Neural-network predictions for known or invented materials (not first-principles results)

When an Al-on-Zr substitution in ZrCuNaS3 in Cmcm (in the growth that favours it most) is calculated with ML-r²SCAN with HSE06 band edges (remark: further charges may be stable), the formation energy ΔEf with the Fermi level at the center of the bandgap is 0.87 eV.
We ran an ML model of the study of a defect (r²SCAN, against HSE06's band edges) on Cu on Mg's site in Mg3HgS4 in P-43m (remark: further charges may be stable) and found that its ΔHf of the defect at EF = E_VBM + Eg/2 in its most favorable growth limit is 0.61 eV.
When a Cu-on-Zn substitution in AlZnAsS in R3m is calculated with an ML model of the study of a defect (r²SCAN, against HSE06's band edges, with one trapped carrier's self-interaction removed) (remark: further charges may be stable), the ΔHf of the defect at EF = E_VBM + Eg/2 in its most favorable growth limit is 0.16 eV.
We ran an ML model of the study of a defect (r²SCAN, against HSE06's band edges) on a P-on-Si substitution in ZnBeSi2Sb4 in I-4 (remark: further charges may be stable) and found that its ΔHf of the defect at EF = E_VBM + Eg/2 in its most favorable growth limit is 1.32 eV.
We ran ML-r²SCAN with HSE06 band edges on Be in an interstitial position in Ti4Lu2O11 in C2/c (in the growth that favours it most) (remark: further charges may be stable) and found that its formation energy ΔEf with the Fermi level at the center of the bandgap is -1.73 eV.
We ran ML-r²SCAN with HSE06 band edges on Al on Ti's site in TiSnO4 in Cmmm (in the growth that favours it most) (remark: further charges may be stable) and found that its formation energy ΔEf with the Fermi level at the center of the bandgap is 0.57 eV.
We ran ML-r²SCAN with HSE06 band edges on a N-on-O substitution in CuInO2 (copper indium oxide) in P63/mmc (in the growth that favours it most) (remark: further charges may be stable) and found that its formation energy ΔEf with the Fermi level at the center of the bandgap is 3.59 eV.
When a F-on-O substitution in BaAl2O4 (barium aluminate) in P63 (in the growth that favours it most) is calculated with ML-r²SCAN with HSE06 band edges (remark: further charges may be stable), the formation energy ΔEf with the Fermi level at the center of the bandgap is -0.27 eV.
We ran ML-r²SCAN with HSE06 band edges on a vacancy on the Si sublattice in CaBa4Si2N6 in P21 (in the growth that favours it most) (remark: further charges may be stable) and found that its formation energy ΔEf with the Fermi level at the center of the bandgap is 3.18 eV.
When Li in an interstitial position in B3 zinc oxide (in the growth that favours it most) is calculated with ML-r²SCAN with HSE06 band edges (remark: further charges may be stable), the formation energy ΔEf with the Fermi level at the center of the bandgap is -0.31 eV.
When a C-on-Se substitution in In4CdP4Se in R3m (in the growth that favours it most) is calculated with ML-r²SCAN+rVV10 with HSE06 band edges (remark: further charges may be stable), the formation energy ΔEf with the Fermi level at the center of the bandgap is 3.45 eV.
We ran ML-r²SCAN with HSE06 band edges on a Si-on-Al substitution in AlInP2 in I-42d (in the growth that favours it most) (remark: further charges may be stable) and found that its formation energy ΔEf with the Fermi level at the center of the bandgap is 0.09 eV.
When H in an interstitial position in ZnSiAs2 (zinc silicon arsenide) in I-42d is calculated with an ML model of the study of a defect (r²SCAN, against HSE06's band edges) (remark: further charges may be stable), the ΔHf of the defect at EF = E_VBM + Eg/2 in its most favorable growth limit is 1.87 eV.
When interstitial O in UIn6O12 in R-3 (in the growth that favours it most) is calculated with ML-r²SCAN with HSE06 band edges (remark: further charges may be stable), the formation energy ΔEf with the Fermi level at the center of the bandgap is 2.65 eV.
We ran ML-r²SCAN+rVV10 with HSE06 band edges on antisite Be on the S sublattice in BeSiS3 in C2221 (in the growth that favours it most) (remark: further charges may be stable) and found that its formation energy ΔEf with the Fermi level at the center of the bandgap is 3.26 eV.
We ran ML-r²SCAN with HSE06 band edges on interstitial O in BaTi2O5 (barium dititanate) in Pnma (in the growth that favours it most) (remark: further charges may be stable) and found that its formation energy ΔEf with the Fermi level at the center of the bandgap is 1.95 eV.